Surrogate-model predictions

formula, theory, work of interfacial separation [J/m^2]
YSe(100)/cubic NbN(100) stack, ML-estimated r2SCAN+rVV10, 1.09
Ru₅Si₃(110)/Pd₃Te₂(010) stack, ML-estimated r2SCAN+rVV10, 2.99